Approximate values: calculated results with some random noise added.

Note that the approximate DFT (r2SCAN) top of the highest hop in which the guest moves for V_Zn-mediated Na_Zn diffusion in wurtzite zinc monoxide (3- charge state) (remark: The guest and the vacancy have formal charges of one sign, so they may repel, and be kept together only by the definition) is about 0.57 eV.
At the approximate r2SCAN (VASP, unrelaxed, k points: 4, spin orbit: False) level, the shift of the electron barrier for the antimony dopant replacing germanium at site 1 of atomic plane 3 (coordinated by 4 Ge) at the interface between germanium and amorphous Ti0.50Ge0.50, sample 2 is -0.39 eV.
The approximate DFT (r2SCAN) prediction for the unrelaxed work of separation of the interface between crystalline Pt3Nb and ZrO2, interfacial oxygen 7 nm⁻² (remark: a learned potential made the glass) is about 3.6 J/m².
For the segregation energy per defect for a (10-12) grain boundary in Ru with S in hole 2 and its roomy atom taken out, in a 2-fold cell, the approximate LDA (VASP, on a learned potential's structure) value is about -1.56 eV.
For the free energy of segregation to grain boundaries for the Ir host with Na solute at T = 700 K, the approximate DFT (r2SCAN) value is -0.63 eV.
Q: What is the approximate hybrid DFT (HSE06) migration barrier (along [0 0 1]) for Au_i diffusion in rutile titanium(IV) oxide (3+ charge state) (remark: The test that the top is a first-order saddle didn't settle)? A: about 0.71 eV.
The approximate r2SCAN with HSE06 band edges prediction for the electron barrier of a MgB2/3C-SiC(110) Schottky junction (remark: this method failed its lab check) is about 0.54 eV.
The approximate HSE06 (VASP, unrelaxed, k points: 2) result for the segregation energy from the bulk of P for Si in plane 1 (site 1, with 2 Ge and 2 Si as neighbours) at a contact of amorphous Ti0.33(Si,Ge)0.67 on Si0.5Ge0.5, sample 2 is about -1.04 eV.
Approximate hybrid DFT (HSE06) binding energy (positive if they attract) (between neutral defects) for the complex formed by a substitutional Ta impurity at the Hf site and a substitutional Mg impurity at the Hf site in hafnium zirconate (HfZrO4) (#7, ordered alloy) (remark: the host may rearrange around Mg_Hf(0)): about 4.08 eV.
With exchange and correlation described by approximate DFT (r2SCAN), the solute-vacancy binding energy (positive if they attract) for V_Rh-mediated In_Rh diffusion in fcc elemental rhodium is about 0.26 eV.
The approximate DFT (r2SCAN) transition level above valence band (+3/0) for the complex formed by a substitutional Ta impurity at the Zr site and a substitutional N impurity at the O site in monoclinic zirconium(IV) oxide (#14) is about 0.73 eV.
When Si on La's site next to Zr on La's site in hexagonal La2O3 (P-3m1) (remark: the host may rearrange around Si_La–Zr_La(0); a level of Zr_La(0) may be missing) is treated with approximate hybrid DFT (HSE06), the binding energy (positive if they attract) (between neutral defects) is about 0.94 eV.
